Estimated by a model fitted to DFT

Task: estimate the estimated r²SCAN+rVV10 result for B1 HoS(100) on trigonal Ho2O2Se(01-11) (remark: this method failed a lab check: work of separation).
Answer: work per unit area to separate the interface into two free surfaces 1.35 J/m2

Task: estimate the estimated r²SCAN+rVV10 result for cubic LuPd(100) on trigonal Sc2C(01-11).
Answer: work per unit area to separate the interface into two free surfaces 2.41 J/m2

Task: estimate the estimated r²SCAN+rVV10 result for hexagonal Hf(10-10) on cubic CoAl(100).
Answer: work per unit area to separate the interface into two free surfaces 5.66 J/m2

Q: What does estimated r²SCAN+rVV10 give for orthorhombic BaAg2(011) on hexagonal SrAg5(0001)?
A: The work per unit area to separate the interface into two free surfaces is 1.35 J/m2.

Task: estimate the estimated r²SCAN+rVV10 result for antifluorite Rh2P(111) on TaN(10-10) (P-62m).
Answer: work per unit area to separate the interface into two free surfaces 3.34 J/m2

Q: What does estimated r²SCAN+rVV10 give for cubic TiIr3(111) on α-GaF3(01-12) (remark: this method failed a lab check: work of separation)?
A: The work per unit area to separate the interface into two free surfaces is 0.91 J/m2.

Q: What does estimated r²SCAN+rVV10 give for tetragonal TaP(103) on cubic AcH2(110)?
A: The work per unit area to separate the interface into two free surfaces is 1.51 J/m2.

Task: estimate the estimated r²SCAN+rVV10 result for face-centered cubic Au(100) on cubic HfPdSn(100) (remark: this method failed a lab check: work of separation).
Answer: work per unit area to separate the interface into two free surfaces 2.86 J/m2

Q: What does estimated r²SCAN+rVV10 give for P6/mmm YbSi2(10-11) on P42/mnm Ti2N(111)?
A: The work per unit area to separate the interface into two free surfaces is 2.93 J/m2.

Task: estimate the estimated r²SCAN+rVV10 result for rhombohedral AlF3(10-14) on orthorhombic Si2CN4(100).
Answer: work per unit area to separate the interface into two free surfaces 1.22 J/m2

Task: estimate the estimated r²SCAN+rVV10 result for trigonal MgBr2(0001) on monoclinic Y2SiO5(11-1).
Answer: work per unit area to separate the interface into two free surfaces 0.29 J/m2

Task: estimate the estimated r²SCAN+rVV10 result for P63/mmc Mg(0001) on Pm-3m SrTiO3(110) (remark: this method failed a lab check: work of separation).
Answer: work per unit area to separate the interface into two free surfaces 1.18 J/m2

Q: What does estimated r²SCAN+rVV10 give for hexagonal WC(11-20) on stannite-type Ag2ZnSnS4(103) (remark: this method failed a lab check: work of separation)?
A: The work per unit area to separate the interface into two free surfaces is 2.93 J/m2.

Q: What does estimated r²SCAN+rVV10 give for orthorhombic CuSe2(010) on TaN(10-10) (P-62m)?
A: The work per unit area to separate the interface into two free surfaces is 2.65 J/m2.

Q: What does estimated r²SCAN+rVV10 give for cubic ScAs(100) on cubic BaO(100) (remark: this method failed a lab check: work of separation)?
A: The work per unit area to separate the interface into two free surfaces is 1.27 J/m2.

Task: estimate the estimated r²SCAN+rVV10 result for hexagonal AlB2(10-12) on chalcopyrite AgGaTe2(110) (remark: this method failed a lab check: work of separation).
Answer: work per unit area to separate the interface into two free surfaces 0.97 J/m2

Q: What does estimated r²SCAN+rVV10 give for tetragonal TiH2(101) on PbFCl-type NdSF(001) (remark: this method failed a lab check: work of separation)?
A: The work per unit area to separate the interface into two free surfaces is 0.98 J/m2.

Task: estimate the estimated r²SCAN+rVV10 result for hexagonal TaSi2(0001) on hexagonal YSi2(11-20).
Answer: work per unit area to separate the interface into two free surfaces 2.68 J/m2

Q: What does estimated r²SCAN+rVV10 give for 3C-Ag(111) on tetragonal PdHg(101)?
A: The work per unit area to separate the interface into two free surfaces is 2.29 J/m2.

Task: estimate the estimated r²SCAN+rVV10 result for Ir(001)/LaGaO3(010) (remark: this method failed a lab check: a work of adhesion's change between two substrates).
Answer: reversible work per unit area to separate the interface into two free surfaces 2.26 J/m2

Q: What does estimated r²SCAN+rVV10 give for cubic CoSi(110) on tetragonal Y2BiO2(001)?
A: The work per unit area to separate the interface into two free surfaces is 2.64 J/m2.

Task: estimate the estimated r²SCAN+rVV10 result for rhombohedral NaInSe2(10-11) on cubic Ge(100).
Answer: work per unit area to separate the interface into two free surfaces 0.93 J/m2

Q: What does estimated r²SCAN+rVV10 give for P63/mmc NiAs(10-10) on Pa-3 PdAs2(100)?
A: The work per unit area to separate the interface into two free surfaces is 1.48 J/m2.

Task: estimate the estimated r²SCAN+rVV10 result for orthorhombic ScGe2(010) on cubic CaSe(100) (remark: this method failed a lab check: work of separation).
Answer: work per unit area to separate the interface into two free surfaces 0.72 J/m2